Estimates, from a fitted model

For each compound: ML-estimated band gap [eV]; ML-estimated thermal conductivity [W/(m K)]; ML-estimated Debye θ [K]; ML-estimated shear modulus [gigapascals]
Mg3K2Te4 | 3.08 1.26 176 10.4
NiAsP | 0.52 8.5 425 69
NaP3Ba2O10 | 6.93 1.32 376 28.4
PbKBr3 | 2.89 0.348 127 7.5
MgNa2S2 | 3.92 3.19 366 19.6
KScMo2O8 | 3.90 2.77 295 18.1
tetragonal BiV2GdSe2O6 (I4_1/amd, #141) | 1.42 1.68 276 30.2
Eu2CO2Br2 | 2.50 1.79 198 16.8
C0.95B0.05 (P63/mmc) | 2.81 97 932 105
TlYS3 | 2.02 1.34 217 20.6
ZnHg3(SeBr2)2 | 2.17 0.351 124 9.2
TmAg3Te3 | 0.56 0.419 156 16.2
NbLuSr2Se6 | 1.06 0.73 219 26.7
V1.9Gd0.1O5 (Pmmn) | 2.14 3.29 427 35.8
Al0.7Ga0.3Sb | 1.33 16.0 288 31.4
orthorhombic CaBaO2 (Pnma, #62) | 4.99 2.60 384 49.0
HfZn2Cu2Se5 | 1.49 1.41 225 24.8
Mn0.4Cr2Cu0.6S4 | 0.95 2.38 353 37.1
InBa2O3Cl | 3.48 2.05 291 34.8
Mg3As0.06P1.94 | 1.70 4.67 443 32.2
Pt3K2S4 | 1.85 2.76 143 9.3
Ga1.94Fe0.06O3 | 4.40 9.9 561 80
CsCoC3O3 (P21/c) | 3.26 2.67 234 11.4
Cd0.13Ga0.87Sb0.8Te0.2 | 0.83 4.21 238 28.1